Estimated by a model fitted to DFT

4H-SiC, complex of interstitial Ni and a vacancy on the Si sublattice at nearest-neighbour separation / ML-HSE06 (remark: shallow levels aren't counted) / transition level above valence band (+1/0) 0.54 eV
quartz (SiO2) (P3221), nearest-neighbour pair of the Sn-on-Si substitution and an extra Be atom between lattice sites / surrogate HSE06 (remark: shallow levels aren't counted) / energy of the +1/0 transition above the valence band top 4.67 eV
alpha-Al2O3 (R-3c), first-neighbour pair formed by interstitial Cl and Fe on the Al sublattice / ML-predicted HSE06 (remark: shallow levels aren't counted) / +1/0 ionization level above the VBM 2.85 eV
monoclinic ZrO2, K_Zr-V_Zr complex / ML-estimated HSE06 (remark: shallow levels aren't counted) / ε(-5/-7) referenced to the valence band edge 2.94 eV
cubic BAs (#216), complex of vanadium at an interstitial site and a substitutional Cu impurity at the B site / ML-HSE06 (remark: shallow levels aren't counted) / (0/−1) charge transition level above the VBM 0.72 eV
zinc-blende InP (F-43m), titanium substituting for indium next to tungsten substituting for indium / surrogate HSE06 (remark: shallow levels aren't counted) / (+4/+3) level measured from the valence band maximum 0.02 eV
2H-MoS2, complex of substitutional arsenic on the sulfur sublattice and a Ni_i interstitial / ML-estimated HSE06 (remark: shallow levels aren't counted) / transition level above valence band (0/-1) 1.18 eV
h-BN, extra, interstitial Cu atom beside substitutional N on the B sublattice / surrogate HSE06 (remark: shallow levels aren't counted) / ε(0/-1) − E_V 4.35 eV
zinc-blende ZnS (F-43m), Fe interstitial beside Ta replacing a Zn atom / ML-HSE06 (remark: shallow levels aren't counted) / ε(+2/+1) − E_V 1.59 eV
zincite (ZnO), Ge on Zn's site next to interstitial H / ML-estimated HSE06 (remark: shallow levels aren't counted) / thermodynamic +3/+1 level above the valence band 1.65 eV
bixbyite Sc2O3, extra Fe atom between lattice sites next to one Si atom in place of a host Sc atom / surrogate HSE06 (remark: shallow levels aren't counted) / +3/+2 thermodynamic level (from VBM) 2.41 eV
tetragonal SrTiO3, complex of In in place of one Sr atom and a Fe interstitial / ML-estimated HSE06 (remark: shallow levels aren't counted) / (+4/+3) level measured from the valence band maximum 1.07 eV
B1 MgO, 1NN complex of substitutional Cu on the Mg site with one Se atom in place of a host O atom / estimated HSE06 (remark: shallow levels aren't counted) / ε(+3/+2) − E_V 0.46 eV
bixbyite In2O3 (Ia-3), In on the O site next to a Cl atom at an interstitial site / ML-HSE06 (remark: shallow levels aren't counted) / energy of the +2/+1 transition above the valence band top 1.8 eV
diamond, Si_C substitution next to a carbon interstitial / ML-estimated HSE06 (remark: shallow levels aren't counted) / +1/0 level, VBM-referenced 1.18 eV
Hf0.5Zr0.5O2 in hafnia's polar orthorhombic form, with Hf and Zr in alternate (001) planes, Al_Zr-Si_Zr pair / ML-HSE06 (remark: shallow levels aren't counted) / 0/-1 charge-state transition energy above the VBM 1.08 eV